Surrogate-model predictions:

[an ML model of a learned potential] amorphous Si83Mg11Y6 oxynitride with 37% N: density ρ = 2.83 g/cm3
[an ML model of a learned potential] amorphous SiO2-Al2O3-Sc2O3-Y2O3 (21.9 mol% Al2O3, 7.5 mol% Sc2O3 and 7.5 mol% Y2O3, balance SiO2): density ρ = 2.90 g/cm3
[an ML model of a learned potential] amorphous Ta2O5-La2O3-SiO2 (35.5 mol% La2O3 and 18.2 mol% SiO2, balance Ta2O5): density ρ = 6.09 g/cm3
[an ML model of a learned potential] amorphous S44Ge27Ga18Te11: density ρ = 3.89 g/cm3
[an ML model of a learned potential] amorphous Y2O3/SrO-doped SiO2 (12.4 mol% Y2O3 and 4.5 mol% SrO): density ρ = 2.93 g/cm3
[an ML model of a learned potential] amorphous S31Sb30As20Se19: density ρ = 4.38 g/cm3
[an ML model of a learned potential] amorphous Se53Ta34Ga8Ge5: density ρ = 5.71 g/cm3
[an ML model of a learned potential] amorphous S46As29Ga25: density ρ = 3.59 g/cm3
[an ML model of a learned potential] amorphous Ge50As6Si16Se28: density ρ = 4.40 g/cm3
[an ML model of a learned potential] amorphous Al40Y38Se22 oxynitride with 25% N: density ρ = 4.30 g/cm3
[an ML model of a learned potential] amorphous Y0.63Ge0.37O1.06N0.41: density ρ = 4.82 g/cm3
[an ML model of a learned potential] amorphous Se44Ge32Te24: density ρ = 4.51 g/cm3
[an ML model of a learned potential] amorphous Al2O3/La2O3-doped SiO2 (6.7 mol% Al2O3 and 5 mol% La2O3): density ρ = 2.60 g/cm3
[an ML model of a learned potential] amorphous S52Sb18As10Ga10Te10: density ρ = 4.02 g/cm3
[an ML model of a learned potential] amorphous Al64As20La16 oxide: density ρ = 3.82 g/cm3
[an ML model of a learned potential] amorphous Mg40La30Si30 oxide: density ρ = 4.18 g/cm3
[an ML model of a learned potential] amorphous Te69Si24Ge7: density ρ = 4.52 g/cm3
[an ML model of a learned potential] amorphous Te59Ge24Sb17: density ρ = 5.76 g/cm3
[an ML model of a learned potential] amorphous Bi7As7Te86: density ρ = 5.86 g/cm3
[an ML model of a learned potential] amorphous Se66Ga34: density ρ = 4.47 g/cm3
[an ML model of a learned potential] amorphous Si43La36Y21 oxide: density ρ = 4.59 g/cm3
[an ML model of a learned potential] amorphous As22Ge19Si22S37: density ρ = 2.94 g/cm3
[an ML model of a learned potential] amorphous Sb45Se38Te12Ge5: density ρ = 5.45 g/cm3
[an ML model of a learned potential] amorphous Ga2O3-Ta2O5-Al2O3 (27 mol% Ta2O5 and 4 mol% Al2O3, balance Ga2O3): density ρ = 5.19 g/cm3
[an ML model of a learned potential] amorphous Y2O3-SiO2 (49.6 mol% SiO2, balance Y2O3): density ρ = 4.39 g/cm3
[an ML model of a learned potential] amorphous Te80As15Ga5: density ρ = 5.63 g/cm3
[an ML model of a learned potential] amorphous As26Ga7Si11S56: density ρ = 2.71 g/cm3
[an ML model of a learned potential] amorphous Se58Te20Sb11As11: density ρ = 4.88 g/cm3
[an ML model of a learned potential] amorphous Ga0.91Ta0.09O1.38N0.14: density ρ = 4.74 g/cm3
[an ML model of a learned potential] amorphous Ge27Si17Te39S17: density ρ = 4.14 g/cm3
[an ML model of a learned potential] amorphous Al62Ta38 oxide: density ρ = 5.08 g/cm3
[an ML model of a learned potential] amorphous Si56Sr23Al21 oxynitride with 34% N: density ρ = 3.20 g/cm3